ML-PBEsol gives a rhombohedral Hf<sub>3</sub>Hg<sub>2</sub>C<sub>2</sub>(10-14) slab in R-3m a surface energy per unit area of 1.67 J/m^2. ML-r2SCAN gives the (10-17) surface of Li2BaGa2Ge2 in R-3m a surface energy per unit area of 0.62 J/m^2. ML-r2SCAN gives an orthorhombic La<sub>3</sub>ReN<sub>4</sub>S(1 1 1) slab in Pnma a surface energy per unit area of 0.96 J/m^2. ML-r2SCAN gives a cubic MgIrZn<sub>2</sub>(3 3 1) slab in Fm-3m a surface energy per unit area of 1.22 J/m^2.